Values estimated by a neural network for known or invented materials (not calculations).

According to ML-r2SCAN with HSE06 band edges, the point defect In(Be) in monoclinic Zn₂BeO₃ in P2₁, No. 4 (in the growth that favours it most) (remark: further charges may be stable) has an E_form (EF at midgap) of 0.36 eV.
According to ML-r2SCAN+rVV10, the neutral point defect V(O) in tetragonal Ba₇BiSb₂O₂ in I4/mmm, No. 139 (O-rich) has an E_form of 6.40 eV.
According to ML-r2SCAN meta-GGA, amorphous Si-Ti-Sr-Zr-O (cation ratio Si:Ti:Sr:Zr = 46:28:14:12) (remark: a learned potential made the glass) has a static dielectric constant ε0 of 10.7.
According to ML-r2SCAN meta-GGA, the (100) surface of Al2SnSe in Pna21 has a valence band maximum below the vacuum level of 4.91 eV.
According to ML-HSE06 hybrid DFT, RbCoC4O4 in C2/c (remark: without LO-TO splitting) has a maximum zone-center phonon frequency (no LO-TO splitting) of 2029 cm-1.
At the ML-r2SCAN with HSE06 band edges level, the point defect Sr(Y) in orthorhombic SrY₂O₄ in Cmcm, No. 63 (in the growth that favours it most) (remark: further charges may be stable) shows an E_form (EF at midgap) of 0.19 eV.
At the ML-r2SCAN+rVV10 with HSE06 band edges level, InGaSb₂(100) [P4̄m2] [zincblende (110)] on a ScCl₃(0001) [R3̄] substrate shows an Ev(InGaSb₂) - Ev(ScCl₃) of 4.26 eV.
According to ML-r2SCAN meta-GGA, orthorhombic CaP₆Si₅ in Cmmm, No. 65 has an elastic shear modulus of 37.9 GPa.